In place of calculations or measurements, all entries below give a machine-learned model's estimate of what the named method would yield. Some random noise has been added.

The minimum segregation energy (interface minus semiconductor interior, at the most favourable site) for Co at an interstitial site at an interface site in the TiSb/Si(001) stack (remark: an idealized interface), according to ML-estimated r2SCAN, is -2.6 eV.
The value we adopt for the ML-estimated r2SCAN segregation energy per dopant atom of NiSi2 (fluorite type) on Ge(111) with the Si_Ge substitutional defect at the interface (remark: an idealized interface) is 0.2 eV.
The short answer is that the ML-estimated r2SCAN segregation energy (best interface site versus semiconductor bulk, negative values favour pile-up) for interstitial F at the buried interface of amorphous Mg0.8Al0.2O1.1-covered Si(001) (remark: an idealized interface; a learned potential made the glass) is -2.07 eV.
Using ML-estimated r2SCAN, we find that the dopant segregation energy (positive if the dopant prefers the semiconductor interior to every interface site) for the Sn-on-Si substitution at the junction of TiAl2 and Si(111) (remark: an idealized interface) is -0.6 eV.
We consider interstitial Hf located at the Si(111)/HfGe boundary (remark: an idealized interface), for which the ML-estimated r2SCAN dopant segregation energy (best interface site relative to the semiconductor interior, negative if the interface is preferred) is -3.0 eV.
ML-estimated r2SCAN | the H_i defect located at the Ge(111)/ZrGe boundary (remark: an idealized interface) | best-site segregation energy (interface minus semiconductor interior) | -0.9 eV
ML-estimated r2SCAN | the HfH2/Si(001) interface with a single Al interstitial (remark: an idealized interface) | interfacial dopant segregation energy | about -2.0 eV
Result for B at a site normally held by Si at the buried interface of amorphous TiO2-covered Si(001) (remark: an idealized interface; a learned potential made the glass), ML-estimated r2SCAN level, interface segregation energy (lowest-energy interface site minus semiconductor bulk site): -0.5 eV.
The best-site segregation energy obtained with ML-estimated r2SCAN for the amorphous Al2O3/Si3Ge(001) heterointerface hosting P occupying one Si site (remark: an idealized interface; a learned potential made the glass) is -0.7 eV.
